Estimates for ideal, clean interfaces

surrogate r2SCAN+rVV10 predicts that Ta<sub>5</sub>B<sub>6</sub>(010) deposited on Ca<sub>2</sub>AsI(10-14) (remark: this method failed a lab check: work of separation) has an ideal work of separation of 1.38 J/m^2. surrogate r2SCAN+rVV10 predicts that Ti<sub>2</sub>N(110) deposited on AgTaF<sub>6</sub>(110) (remark: this method failed a lab check: work of separation) has an ideal work of separation of 2.32 J/m^2.